Surrogate-model predictions

formula	method	remark	result
P4/mbm Hf3Ge2(110) on Pm-3m BaSnO3(110)	ML-r2SCAN+rVV10	this method failed a lab check: work of separation	ideal work of separation (W_sep) 3.5 J/m²
Im-3m Li(100) on Pnma Ca2Si(001)	ML-r2SCAN+rVV10	this method failed a lab check: work of separation	ideal work of separation (W_sep) 0.98 J/m²
double perovskite Ca3WO6(10-1) on a monoclinic LaTaO4(100) substrate	ML-r2SCAN+rVV10	-	ideal work of separation (W_sep) 1.25 J/m²
cubic ScAl3(110) on a rhombohedral RbHoS2(10-14) substrate	ML-r2SCAN+rVV10	this method failed a lab check: work of separation	ideal work of separation (W_sep) 1.07 J/m²
P6/mmm LaCu2(10-10) on R-3m RbSmO2(10-14)	ML-r2SCAN+rVV10	this method failed a lab check: work of separation	ideal work of separation (W_sep) 0.99 J/m²
rhombohedral PdCoO2(0001) on an orthorhombic YGe(001) substrate	ML-r2SCAN+rVV10	-	ideal work of separation (W_sep) 3.94 J/m²
Zr(0001) bonded to B-terminated Ta2B(001)	ML-r2SCAN+rVV10	this method has passed no lab check, and failed one on pairs that react	separation work 4.6 J/m²
L12 ThRh3(100) on an orthorhombic AgCuS(001) substrate	ML-r2SCAN+rVV10	this method failed a lab check: work of separation	ideal work of separation (W_sep) 3.2 J/m²
B2 PrMg(110) on an orthorhombic YGe(111) substrate	ML-r2SCAN+rVV10	-	ideal work of separation (W_sep) 1.74 J/m²
D022 NbGa3(001) on a tetragonal InBi(001) substrate	ML-r2SCAN+rVV10	-	ideal work of separation (W_sep) 1.3 J/m²
TiN(001) bonded to LaGaO3(120)	ML-r2SCAN+rVV10	this method failed a lab check: a work of adhesion's change between two substrates	separation work 1.18 J/m²
hexagonal ZnO(11-20) on a hexagonal WSe2(0001) substrate	ML-r2SCAN+rVV10	-	ideal work of separation (W_sep) 0.44 J/m²
monoclinic Sr2B2O5(001) on a rhombohedral Ba2BiSbO6(11-20) substrate	ML-r2SCAN+rVV10	-	ideal work of separation (W_sep) 0.71 J/m²
orthorhombic Sr2Si(100) on an orthorhombic Mg2SiO4(010) substrate	ML-r2SCAN+rVV10	-	ideal work of separation (W_sep) 1.81 J/m²
Au(001) bonded to anatase-type TiO2(101)	ML-r2SCAN+rVV10	this method failed a lab check: a work of adhesion's change between two substrates	separation work 0.55 J/m²
fcc Pb(111) on an orthorhombic Pd7Se4(010) substrate	ML-r2SCAN+rVV10	-	ideal work of separation (W_sep) 1.95 J/m²
rhombohedral GaBO3(10-14) on a monoclinic InTaO4(010) substrate	ML-r2SCAN+rVV10	-	ideal work of separation (W_sep) 0.87 J/m²
Ni(111) bonded to rock salt-type TaN(110)	ML-r2SCAN+rVV10	this method has passed no lab check, and failed one on pairs that react	separation work 3.95 J/m²
Fm-3m Cu(100) on F-43m LiZnN(110)	ML-r2SCAN+rVV10	this method failed a lab check: work of separation	ideal work of separation (W_sep) 2 J/m²
Fm-3m La(111) on R-3c Al6Ge5(11-20)	ML-r2SCAN+rVV10	this method failed a lab check: work of separation	ideal work of separation (W_sep) 2.64 J/m²
orthorhombic HfTe5(010) on a fluorite ThO2(111) substrate	ML-r2SCAN+rVV10	this method failed a lab check: work of separation	ideal work of separation (W_sep) 0.33 J/m²
tetragonal Nb3B2(111) on a β-Ta2N(0001) substrate	ML-r2SCAN+rVV10	-	ideal work of separation (W_sep) 5.62 J/m²
P63/mmc MoSe2(0001) on I4/mmm Bi2O2Se(101)	ML-r2SCAN+rVV10	-	ideal work of separation (W_sep) 0.36 J/m²
Nb(110) on Hf-ended HfB2(0001) (aluminium diboride structure)	ML-r2SCAN+rVV10	this method has passed no lab check, and failed one on pairs that react	separation work 4.66 J/m²
C40 NbGe2(10-10) on a fluorite-type NiSi2(111) substrate	ML-r2SCAN+rVV10	-	ideal work of separation (W_sep) 2.38 J/m²
cubic SrS(100) on a sodalite-type Ca4Al6O13(100) substrate	ML-r2SCAN+rVV10	-	ideal work of separation (W_sep) 1.01 J/m²
cubic RuAl(110) on an orthorhombic FeAl3Si2(001) substrate	ML-r2SCAN+rVV10	-	ideal work of separation (W_sep) 4.02 J/m²
bcc Cr(100) on a tetragonal Ta3B2(110) substrate	ML-r2SCAN+rVV10	-	ideal work of separation (W_sep) 4.25 J/m²
orthorhombic ZnSiN2(010) on a rhombohedral AlF3(01-12) substrate	ML-r2SCAN+rVV10	-	ideal work of separation (W_sep) 1.56 J/m²
bcc W(100) on a delafossite PtCoO2(0001) substrate	ML-r2SCAN+rVV10	-	ideal work of separation (W_sep) 7.07 J/m²
tetragonal Zr5Te4(110) on an orthorhombic CrB(111) substrate	ML-r2SCAN+rVV10	-	ideal work of separation (W_sep) 1.73 J/m²
hexagonal BaAg5(0001) on a cubic PrB6(111) substrate	ML-r2SCAN+rVV10	-	ideal work of separation (W_sep) 1.6 J/m²